Learned estimates of DFT results for possibly hypothetical materials

- amorphous Ge₂₁Sb₁₇Se₆₂: ML-r2SCAN with HSE06's shift (remark: a learned potential made the glass; this method failed a lab check) estimated Tauc-plot optical bandgap 1.53 eV
- TaFeY₂O₇ (Imma, no. 74), (010) face: ML-DFT (r2SCAN) E_vac − E_VBM 5.22 eV
- AlK₃Sb₂ (Ibam, no. 72): ML-DFT (r2SCAN) high-frequency dielectric constant 6.20
- HgMgC₂O₆ (R3̄, no. 148), O self-interstitial (Oᵢ): ML-r2SCAN with HSE06 band edges (remark: further charges may be stable) charge-state transition level (+/0) referenced to the VBM 0.78 eV
- SmRu2Cd2 (I4/mmm), (114) surface: ML-DFT (r2SCAN) WF 3.82 eV
- R-3m Bi(0001) on I-42d MgSiAs2(110): ML-r2SCAN+rVV10 with HSE06 band edges (remark: this method failed a lab check) n-SBH 0.86 eV
- P6₃mc zinc oxide (112̄0) on top of Pm3̄m strontium manganite (100): ML-r2SCAN+rVV10 with HSE06 band edges valence band offset (ZnO relative to SrMnO₃) -0.06 eV
- LaMg3Zn2 (C2/m), (101) surface: ML-DFT (r2SCAN) surface energy 0.95 J m⁻²
- F-43m AlSb(110) on Fd-3m Ge(110): ML-r2SCAN+rVV10 with HSE06 band edges valence band offset (AlSb relative to Ge) -0.72 eV
- Ti₆₁Ni₁₅Ta₆B₁₈ glass: ML-DFT (r2SCAN) (remark: a learned potential made the glass) density ρ 6.02 g/cc
- Al₀.₅₆₂₅Ga₀.₄₃₇₅P/magnesium sulfide heterostructure grown on GaAs(001): ML-HSE06 with spin–orbit coupling (remark: this method failed a lab check) conduction band offset (MgS relative to Al₀.₅₆₂₅Ga₀.₄₃₇₅P) 0.53 eV
- Rb5NbO4F2 (Amm2), F migration by the vacancy mechanism, charge: -1, path: the easiest: ML-r2SCAN on a learned potential's paths migration barrier 0.64 eV
- amorphous 79.5SiO₂-20.5Sc₂O₃ (mol%): ML-DFT (r2SCAN) (remark: a learned potential made the glass) estimated band gap (tail states included) 4.32 eV
- PuS₂Cl₂ (C2/m, no. 12): ML-r2SCAN+rVV10 effective mass of a hole (m*h) 6.7 m_e
- R3̄m cadmium cyanamide (011̄2)/P4̄3m Cu₃VS₄(110) stack: ML-r2SCAN+rVV10 (remark: this method failed a lab check) work of separation W_sep 0.75 J m⁻²
- iridium ditelluride–monolayer zirconium diselenide interface: ML-r2SCAN+rVV10 with HSE06 band edges (remark: this method failed a lab check) n-SBH 0.26 eV
- film of TaIr on gallium phosphide (100): ML-r2SCAN with HSE06 band edges (remark: this method failed a lab check) n-SBH 1.04 eV
- Nb₃Si (P4₂/n, no. 86), (110) face: an ML model of the study of adsorption in HSE06 (starting from r2SCAN's structures) adsorption energy E_ads of N at the HSE06 level -1.78 eV
- BeAg₃Ca₃ (C2/m, no. 12): ML-DFT (r2SCAN) ωp 3.51 eV
- P4/mmm MnIr(110) on Fm-3m ScSb(100): ML-r2SCAN+rVV10 (remark: this method failed a lab check) work of separation W_sep 2.82 J m⁻²
- Li2MnCrO4 (C2/m), (20-1) surface, from the bulk band edges: ML-DFT (r2SCAN) E_vac − E_VBM 3.68 eV
- amorphous Si81Ho19 oxynitride with 32% N: ML-hybrid DFT (HSE06) (remark: a learned potential made the glass) estimated band gap (tail states included) 4.52 eV
- Sr₄P₂O (Cmce, no. 64): ML-DFT (r2SCAN) bulk modulus 50.8 GPa
- InRbFr₂F₆ (Fm3̄m, no. 225): ML-DFT (r2SCAN) electron band mass 0.46 m_e
- amorphous 71.8SnO₂·20.5In₂O₃·7.7Ga₂O₃: ML-r2SCAN+rVV10 (remark: a learned potential made the glass) density ρ 6.57 g/cc
- amorphous Ti0.6Zr0.4O2 on 4H-SiC: ML-r2SCAN with hybrid band edges (remark: a learned potential made the glass; this method failed a lab check) conduction band offset (Ti₀.₆Zr₀.₄O₂ relative to 4H-SiC) -0.26 eV
- Cu₅V₄ (I4/mmm, no. 139): ML-DFT (r2SCAN) bulk modulus 154 GPa
- MnRb₂Cl₅ (I4mm, no. 107): ML-r2SCAN+U+rVV10 electron band mass 3.3 m_e
- UGaBaO₅ (C2/c, no. 15), (010) face: ML-DFT (r2SCAN) E_vac − E_VBM 3.87 eV
- Mn₇TaF₁₆ (Immm, no. 71), (110) face: ML-r2SCAN+U surface energy 0.49 J m⁻²
- Y2Rh (Pnma): ML-DFT (r2SCAN) ΔHf -0.65 eV per atom
- Zn₄NiZr (P6₃mc, no. 186), (101̄0) face: ML-DFT (r2SCAN) WF 4.25 eV